Source of all values: a machine-learned model estimating the named method's output, not calculations or measurements. Some random noise has been added.

What does estimated r2SCAN give for the relaxed separation work of an overlayer of Rh(001) on monazite-type LaPO4(010) with 7.0e14 P atoms per square centimetre at the buried interface (remark: not checked against measurements)? about 0.1 J/m².
Q: What is the estimated HSE06 interstitial binding energy (relative to the existing neutral cluster and a distant neutral interstitial, positive if bound) for the defect in silicon made by adding interstitial S to the dopant-decorated vacancy TeV? A: 4.6 eV.
Within the estimated r2SCAN approximation, the interfacial segregation energy (energy at the preferred interface site, taking the semiconductor interior as zero) for the HfGe/SiGe(001) interface with one vanadium atom in an interstitial position (remark: an idealized interface) takes the value about -2.0 eV.
Evaluating the binding energy (separated minus paired, all defects neutral) for one La atom in place of a host Si atom in the first coordination shell of the Zn interstitial in Si (Fd-3m) with estimated HSE06 gives 2.5 eV.
What does estimated r2SCAN give for the dopant segregation energy (positive if the dopant prefers the semiconductor interior to every interface site) of the Cl_i defect at the interface of TiAl on Si(111) (remark: an idealized interface)? about -3.22 eV.
According to estimated HSE06, the binding energy (energy released when two neutral defects form a neutral pair) for a defect pair in bulk 2H-MoS2 with a single Ru interstitial next to one S atom in an interstitial position equals 1.4 eV.
In the case of the 1NN complex of P on the O sublattice with a vacancy left by a missing Sr atom in SrTiO3 (remark: all defects neutral), the pairwise binding energy from estimated HSE06 is 3.1 eV.
We report the estimated r2SCAN+rVV10 relaxed interfacial work of separation for an overlayer of In(101) on δ-MoN-type MoN(0001) with 13.2 atoms/nm² of S at the buried interface (remark: this method has passed no lab check, and failed one on pairs that react) as 1.87 J/m2.
Within estimated HSE06, the neutral-pair binding energy (positive when the pair is more stable than its separate neutral parts) for an interstitial Ta atom trapped at the Si vacancy in SiGe comes to 2.3 eV.
For a system consisting of Ge (Fd-3m) containing Ru at an interstitial site attached to a monovacancy with two Ga substituted in its first shell, the estimated HSE06 sequential binding energy (energy with which the preformed neutral cluster holds one further neutral interstitial) is 3.21 eV.
Property: interfacial work of separation (both surfaces relaxed, impurity retained by the one that binds it more strongly); system: Cu(001)/ZrN(001) (rock salt structure) with H at an areal density of 8.4 nm^-2 between film and substrate (remark: not checked against measurements); estimated r2SCAN value: 1.3 J/m².
The interfacial work of separation for Nb(110) deposited over O at 12.3 atoms per nm² on HfO2(210) (polar orthorhombic hafnia structure) (remark: this method failed a lab check: a work of adhesion's change between two substrates), according to estimated r2SCAN+rVV10, is 1.40 J/m2.
[estimated HSE06] The pair binding strength (energy by which the neutral pair lies below its separate neutral constituents) for a pair of adjacent defects in monolayer MoSe2 comprising P on the Se sublattice and substitutional Sr on the Mo site is 0.36 eV.
Checked the estimated r2SCAN+rVV10 relaxed work of separation (cost per unit area of detaching the film, with the impurity on the more favourable face) for the Nb(110)-on-baddeleyite-type HfO2(-111) interface carrying 4.6 atoms of F per square nanometre (remark: this method failed a lab check: a work of adhesion's change between two substrates) and got 1.43 J/m2.
The estimated r2SCAN data give the best-site segregation energy for a substitutional Bi atom at the interface between amorphous B0.9Hf0.1O1.55 and Si(001) (remark: an idealized interface; a learned potential made the glass) as -0.2 eV.
According to estimated HSE06, the binding energy for one In atom in place of a host Al atom next to P occupying one Al site in α-Al2O3 (remark: all defects neutral) equals 1.13 eV.
In estimated HSE06, the pair binding strength (energy by which the neutral pair lies below its separate neutral constituents) associated with S occupying one Ge site with a single Cr atom replacing Ge as its nearest neighbour in SiGe, ordered as zinc blende (the real alloy is random) is about 1.7 eV.
Estimated r2SCAN | a single Mn interstitial at the ScRu (relaxed from COD 1523180)/Si(111) interface (remark: an idealized interface) | interfacial segregation energy (energy at the preferred interface site, taking the semiconductor interior as zero) | -2.39 eV
